Within ML-RPBE, Mg$_5$SnS$_4$ (101) [C2/m, #12] is found to have a DFT-RPBE adsorption energy E$_{ads}$ of N of 0.46 eV.
An isolated Ba solute atom in fcc copper was studied in ML-r2SCAN meta-GGA, where its solution enthalpy referenced to the pure solute element equals 4.31 eV.
BaSrCoNbO$_6$ [F-43m, #216] was studied in ML-PBE0, where its high-frequency dielectric constant ε$_∞$ equals 5.23.
ZnSe0.75Te0.25/In0.25Ga0.75As on GaAs(110) was studied in ML-HSE06+SOC (remark: this method failed a lab check), where its valence-band edge of the first layer above that of the second layer equals -0.60 eV.
Within ML-r2SCAN+rVV10, cubic HfRu(100) grown on tetragonal BaNb$_4$O$_6$(001) (remark: this method failed a lab check) is found to have a work of interfacial separation of 2.83 J m⁻².
Mo on V's site in ScVO4 [I41/a] was studied in ML-DD-RSH-CAM (remark: further charges may be stable), where its (+/0) thermodynamic transition level above the valence band edge equals 3.54 eV.
Within ML-r2SCAN meta-GGA, SrMg$_2$InGe [I4mm, #107] is found to have a plasma frequency ω$_p$ of 3.95 eV.
AlSeBr [Pmmn, #59] was studied in ML-HSE06 hybrid DFT, where its estimated energy gap equals 2.91 eV.